Estimates, from a fitted model

ML-estimated C_11 [GPa]:
LiMn1.54Ti0.46O4: 200
Rh3Sn: 290
Ta0.87Mo0.13: 290
Mg3Al8CoSi6: 160
ReAs2: 320
Fe5.9Ni1.1: 200
B50O2 [P-4n2, #118]: 440
Rb2AgICl6: 28
MnZn2 [P6_3/mmc, #194]: 130
SbF5: 35
Re0.8Hf0.2: 440
Co2O3: 390
RuS1.152O0.768 [Pa-3, #205]: 430
NI3: 14
V0.93Cr0.07 [Im-3m, #229]: 250
V3Sb7: 150